ML estimates.

## AlTi$_2$ in I4/mcm, No. 140, (111) slab
ML-r2SCAN results
work function φ: 4.0 eV

## Ta$_3$ZrC$_4$ in I4/mmm, No. 139, (001) slab
ML-r2SCAN results
work function φ: 3.3 eV

## Hf$_5$Si$_3$N in P6$_3$/mcm, No. 193, (21$\bar{3}$0) slab
ML-r2SCAN results
work function φ: 4.4 eV

## Ta2VMn3 in Cmcm, (112) surface
ML-r2SCAN results
work function φ: 4.1 eV

## In$_3$VNb$_4$ in Pmma, No. 51, (021) slab
ML-r²SCAN+rVV10 results
work function φ: 4.3 eV

## Pd$_5$Ti$_3$ in P4/mmm, No. 123, (212) slab
ML-r2SCAN results
work function φ: 4.1 eV

## Sn$_4$Cu$_3$NiCa$_2$ in P$\bar{4}$m2, No. 115, (101) slab
ML-r2SCAN results
work function φ: 3.5 eV

## W$_2$Sc$_2$N$_3$ in C2/m, No. 12, (101) slab
ML-r2SCAN results
work function φ: 3.2 eV